This document contains no calculations or measurements, only machine-learned estimates of what each named method would give. Some random noise has been added.

Property: interstitial-to-cluster binding energy; system: the complex formed when Al at an interstitial site joins the vacancy-dopant cluster Sn2V in diamond cubic Si (No. 227) (remark: all defects neutral); surrogate HSE06 value: about 4.2 eV.
When the Pt–Se complex (Pt_Si–Se_Ge) in zinc-blende SiGe (an ordered alloy) is treated with surrogate HSE06, the binding energy (positive if they attract) (between neutral defects) is about 2.1 eV.
Going by surrogate HSE06, the association energy (neutral pair from neutral constituents, energy cost of separating the pair) for a F–F defect pair (F_Ge–F_Ge) in α-germanium should be about 1.96 eV.
In this work, the interstitial-to-cluster binding energy for interstitial Cu bound to a vacancy decorated with two S on adjacent substitutional sites in diamond-cubic Ge (Fd-3m) (remark: all defects neutral) at the surrogate HSE06 level is 3.02 eV.
